Machine-learning estimates, not calculations

I-42m Cu2CdSnTe4(001) on Fd-3m ZnRh2O4(100) by estimated r2SCAN+rVV10 => work of separation W<sub>sep</sub> 1.5 J/m2
Cmc21 BaMgF4(010) on R-3m KErS2(10-14) by estimated r2SCAN+rVV10 => work of separation W<sub>sep</sub> 0.7 J/m2
Pm-3n Mo3Ga(110) on P42/mnm MoO2(100) by estimated r2SCAN+rVV10 => work of separation W<sub>sep</sub> 2.8 J/m2
Cd(0001) bonded to Al-ended Ti<sub>2</sub>AlC(0001) by estimated r2SCAN+rVV10 (remark: this method has passed no lab check, and failed one on pairs that react) => work of separation W<sub>sep</sub> 1.4 J/m2